crystal & space group & functional & static dielectric constant \\
\hline
tetragonal CaBaSi2P4 & I-4 & ML-r²SCAN & 17 \\